InTl5I6 (space group C2/m) | ML-r2SCAN+rVV10 | crystallographic density D_x: 6.33 g/cc
In7LuSr7BaO24 (space group P-1) | ML-r²SCAN | crystallographic density D_x: 6.35 g/cc
V4RuMn (space group Pmmm) | ML-r²SCAN | crystallographic density D_x: 7.55 g/cc
YAg3Br7 (space group Cm) | ML-r2SCAN+rVV10 | crystallographic density D_x: 5.12 g/cc